# Predictions of a model fitted to DFT for known or invented materials (not simulated directly)

| formula | symmetry | case | functional | remark | result |
|---|---|---|---|---|---|
| monoclinic Sr2Ga2O5 | C2/m, no. 12 | point defect O(i), in the growth regime where the defect forms most readily | ML-r2SCAN with HSE06 band edges | further charges may be stable | formation energy with the Fermi level at midgap 1.7 eV |
| Bi2SiO5 | Cmc21 | P on Si's site, in the growth that favours it most | ML-r2SCAN with HSE06 band edges | further charges may be stable | formation energy with the Fermi level at midgap -0.2 eV |
| cubic CeIn | Pm-3m, no. 221 | - | ML-r²SCAN | - | bulk modulus B0 50 GPa |
| Sr on diamond(111) | - | - | ML-r2SCAN with HSE06 band edges | this method failed a lab check | n-type barrier height 3.8 eV |
| chalcopyrite ZnSiSb2 (110) with an α-Al (100) overlayer, fit 3 | - | - | ML-r2SCAN+rVV10 | this method failed a lab check | work of separation 1.0 J/m² |
| amorphous silicon yttrium aluminum oxide (Y/(Si+Y+Al) = 0.13, Al/(Si+Y+Al) = 0.13) | - | - | ML-r2SCAN with HSE06's shift | a learned potential made the glass; this method failed a lab check | estimated optical band gap Eg from the Tauc plot 6.7 eV |
| tetragonal Sn (110) on top of perovskite LaRhO3 (110) | - | - | ML-r2SCAN+rVV10 with HSE06 band edges | this method failed a lab check | n-type barrier height 0.7 eV |
| film of PtGa2 on AlN (10-10) | - | - | ML-r2SCAN with HSE06 band edges | this method failed a lab check | n-type barrier height 3.0 eV |
| rhombohedral K3Na3As4P4 | R-3c, no. 167 | point defect Na(P), in the growth regime where the defect forms most readily | ML-r2SCAN with HSE06 band edges | further charges may be stable | formation energy with the Fermi level at midgap 1.8 eV |
| hexagonal C | P6_3/mmc, no. 194 | dilute Al solute | ML-r2SCAN+rVV10 | - | heat of solution with respect to the pure elemental solute 6.0 eV |
| amorphous silicon yttrium tantalum oxide (Y/(Si+Y+Ta) = 0.16, Ta/(Si+Y+Ta) = 0.1) | - | - | ML-r²SCAN | a learned potential made the glass | static dielectric constant ε0 6.4 |
| ScIrPtGa | Pmmm | - | ML-r²SCAN | - | ħω_p 5.7 eV |
| amorphous Si54P40B6 oxynitride with 39% N | - | - | ML-r2SCAN with HSE06's shift | a learned potential made the glass; this method failed a lab check | estimated optical band gap Eg from the Tauc plot 5.4 eV |
| orthorhombic Ge3AsO8 | Immm, no. 71 | - | ML-r²SCAN | - | formation enthalpy -1.5 eV per atom |
| orthorhombic VNi6Ir | Amm2, no. 38 | - | ML-r²SCAN | - | ħω_p 3.2 eV |
| Nb6SeSI14 | C2/c | - | ML-r2SCAN+D4 | - | estimated electronic band gap 0.6 eV |
| Al2SnO6 | Pnnm | (101) surface | ML-r²SCAN | - | E_vac − E_VBM 7.2 eV |
| single-layer WSi2N4 on a Zn (0001) electrode | - | - | ML-r2SCAN+rVV10 with HSE06 band edges | this method failed a lab check | n-type barrier height 1.0 eV |
| monoclinic Mg3In2Ag2Se4S3 | Cm, no. 8 | - | ML-r²SCAN | - | high-frequency relative permittivity 5.7 |
| amorphous Al–Si alloy (81 at.% Al and 19 at.% Si) | - | - | ML-r²SCAN | a learned potential made the glass | volumetric mass density 3.6 g/cm3 |
| (0 1 1)-oriented orthorhombic K2ZnSiSe4 surface | Fddd, no. 70 | - | ML-r2SCAN+rVV10 | - | specific surface energy 0.2 J/m² |
| orthorhombic Pb2CrAlO5 | Cmc2_1, no. 36 | - | ML-HSE | - | estimated electronic band gap 2.6 eV |
| orthorhombic YRh2Pt3 | Cmmm, no. 65 | - | ML-r²SCAN | - | ħω_p 5.0 eV |
| (1 1 -2)-oriented monoclinic CaP2O6 surface | C2/m, no. 12 | - | ML-r2SCAN+U+rVV10 | - | E_vac − E_VBM 7.8 eV |
| Sr2AuIn8 | P4/mmm | - | ML-r²SCAN | - | shear modulus G 20 GPa |
| hexagonal Li23Bi3Te3S6 | P6_3/mmc, no. 194 | - | ML-r2SCAN+rVV10 | - | estimated electronic band gap 0.7 eV |
| Tl2VTaO6 | P21 | - | ML-r2SCAN+U | - | effective mass of electrons 2.5 m_e |
| PtAsSe | P21/c | Te on Se's site | ML-r2SCAN with HSE06 band edges | further charges may be stable | (+1/0) defect level above the top of the valence band 0.1 eV |
| CsYSc2Te4 | R-3m | - | ML-r²SCAN | - | estimated electronic band gap 0.0 eV |
| AlCu on amorphous HfO2 | - | - | ML-r²SCAN | a learned potential made the glass | unrelaxed W_sep 1.9 J/m² |
| ZnIn2SiN4 | Pc | (010) surface | ML-r2SCAN+rVV10 | - | E_vac − E_VBM 5.2 eV |
| Rb2VTe3O12 | P1 | - | ML-HSE | - | estimated electronic band gap 2.5 eV |